CuMgPtO4 [Imma] / ML-r2SCAN / average electron effective mass 3.3 m_0
GeV(BO3)2 [R-3] / ML-r2SCAN+U / compression modulus 189 GPa
a-SiO<sub>2</sub>/(Nb,Eu)O<sub>x</sub>/a-HfO<sub>2</sub> (Nb:Eu = 75:25 in the interlayer) / ML-r2SCAN (remark: a learned potential made the glass; this method failed a lab check; the HfO2 is largely crystalline) / threshold voltage shift ΔV<sub>th</sub> -0.209 V
Mg<sub>2</sub>SiO<sub>4</sub>(010) with a CoSi<sub>2</sub>(110) overlayer / ML-r2SCAN+rVV10 with HSE06 band edges (remark: this method failed a lab check) / n-SBH 2.68 eV